Task: estimate the ML-HSE06+SOC result for InAs0.875Sb0.125/Zn0.0625Cd0.9375Te on Zn0.0625Cd0.9375Te(110) (remark: this method failed a lab check).
Answer: ΔE$_v$ (InAs$_{0.875}$Sb$_{0.125}$ relative to Zn$_{0.0625}$Cd$_{0.9375}$Te) 0.4 eV

Task: estimate the ML-DFT-r2SCAN result for amorphous Ni87Al6Ge7 (remark: a learned potential made the glass).
Answer: formation energy per atom 0.0 eV per atom

Task: estimate the ML-DFT-r2SCAN result for Th2CSb [P4/mmm].
Answer: elastic shear modulus 50 GPa

Task: estimate the ML-DFT-r2SCAN result for glassy Al$_{0.48}$Si$_{0.34}$Sc$_{0.13}$Y$_{0.05}$O$_{1.52}$N$_{0.1}$ (remark: a learned potential made the glass).
Answer: formation energy per atom -3.0 eV per atom